ML estimates for real and hypothetical materials (not first-principles results)

ML-r²SCAN+rVV10 with HSE06 band edges gives monolayer HfS2 on Ta(111) (remark: this method failed a lab check) an electron barrier height of 0.45 eV.

ML-r²SCAN+rVV10 with HSE06 band edges predicts that the Bi(0001)–single-layer α-In$_{2}$Se$_{3}$ (tetrahedral In down) interface (remark: this method failed a lab check) has an electron barrier height of 0.32 eV.

ML-r²SCAN+rVV10 with HSE06 band edges gives the Al(111)–single-layer TiS$_{3}$ interface (remark: this method failed a lab check) an electron barrier height of 0.16 eV.

ML-r²SCAN+rVV10 with HSE06 band edges gives the Pd(100)–single-layer PdSe$_{2}$ interface (remark: this method failed a lab check) an electron barrier height of 0.98 eV.

ML-r²SCAN+rVV10 with HSE06 band edges gives the RuO$_{2}$(110)–single-layer WSe$_{2}$ interface (remark: this method failed a lab check) an electron barrier height of 1.63 eV.

ML-r²SCAN+rVV10 with HSE06 band edges gives the TiN(100)–single-layer InSe interface (remark: this method failed a lab check) an electron barrier height of -0.11 eV.

ML-r²SCAN+rVV10 with HSE06 band edges predicts that the ZrSiS–single-layer GeSe interface (remark: this method failed a lab check) has an electron barrier height of 1.45 eV.

ML-r²SCAN+rVV10 with HSE06 band edges gives the Ir(110)–single-layer HfS$_{2}$ interface (remark: this method failed a lab check) an electron barrier height of 0.60 eV.